Values estimated by a neural network (not first-principles results)

At the ML-r2SCAN+rVV10 level, the C–N antisite pair in C16H12Ge2N8 in P-1, no. 2 (charge: 0) shows a site-exchange energy for two neighboring atoms of 0.71 eV.
At the ML-r2SCAN+rVV10 level, amorphous Ta67Ba20Si7Zr6 oxide (remark: a learned potential made the glass) shows a ΔEf of -3.16 eV atom⁻¹.
According to ML-HSE06, AgCNO in R-3, no. 148 has an estimated band gap Eg of 4.13 eV.
According to ML-r2SCAN+rVV10 with HSE06 band edges, Rb2Se(111)/ScN(100) has a valence-band offset (Rb2Se minus ScN) of -0.71 eV.
According to ML-DD-RSH-CAM, the H_i defect in alpha-AlCuCl4 (remark: further charges may be stable) has a (0/-1) thermodynamic transition level above the valence band edge of 4.31 eV.
At the ML-r2SCAN level, Sc6TeAs2Se3 in C2/m, no. 12 shows a ħω_p of 3.25 eV.
According to an ML model of a dielectric-dependent hybrid+SOC, BiYO3/SrSnO3 on LaScO3(001) (remark: this method failed a lab check) has a valence-band offset (BiYO3 minus SrSnO3) of 1.68 eV.
At the ML-r2SCAN level, a ScTi gate on a-HfSiO4 (remark: a learned potential made the glass) shows an unrelaxed interfacial separation energy per unit area of 3.45 J m⁻².
According to ML-r2SCAN+rVV10 with HSE06 band edges, an Al(111) contact on GaPO4(10-10), fit 3 (remark: this method failed a lab check) has a Schottky barrier Φn of 0.47 eV.
According to ML-r2SCAN+rVV10, bilayer WSe2 (remark: this method failed a lab check) has an energy per unit area required to separate the layers of 0.350 J m⁻².
According to ML-r2SCAN, Cd2Zn3O5 in C2 has a high-frequency dielectric constant ε∞ of 5.53.
At the ML-HSE06 level, MnKCsAs2O6 in P3, no. 143 shows a high-frequency dielectric constant ε∞ of 2.77.
At the ML-r2SCAN level, the (110) facet of Zn8TeSe7 in P-4m2, no. 115 shows a γ_surf of 0.37 J m⁻².
At the ML-r2SCAN level, the (010) facet of PaNi2Se in Pmma, no. 51 shows an E_ads of CO (r2SCAN) of -1.24 eV.
At the ML-r2SCAN level, YN in P6_3mc, no. 186 shows a high-frequency dielectric constant ε∞ of 5.75.
At the ML-r2SCAN+D4 level, Ta2VO3(SbO4)3 in Cc shows a shear modulus μ of 64 GPa.
At the ML-r2SCAN level, Eu/α-Ga2O3(11-20) shows an interfacial energy of -5.68 J m⁻².
According to ML-HSE06, TiY2O5 in Pnma, no. 62 has a high-frequency dielectric constant ε∞ of 3.89.
At the ML-r2SCAN+rVV10 level, Al5As4O in C2/m shows a shear modulus μ of 36.8 GPa.
At the ML-r2SCAN+rVV10 level, the (100) surface of RbAu4Bi4 in P42/nmc shows a work function of 3.90 eV.
According to ML-r2SCAN+rVV10, Te-Ge-As-Sb glass (24 at.% Ge, 15 at.% As and 6 at.% Sb, balance Te) (remark: a learned potential made the glass) has a mass density ρm of 5.40 g/cm^3.
At the ML-r2SCAN with HSE06's shift level, amorphous La47Ca47Hf6 oxide (remark: a learned potential made the glass; this method failed a lab check) shows an estimated Tauc band gap of 4.75 eV.
At the ML-r2SCAN+rVV10 level, Zn3P2(101) on Sr2Si(100) (remark: this method failed a lab check) shows a work per unit area to separate the interface into two free surfaces of 1.48 J m⁻².
According to ML-HSE06+SOC, CdS0.5625Te0.4375/In0.625Al0.1875Ga0.1875As0.5Sb0.5 on GaSb(110) (remark: this method failed a lab check) has a valence-band offset (CdS0.5625Te0.4375 minus In0.625Al0.1875Ga0.1875As0.5Sb0.5) of -0.86 eV.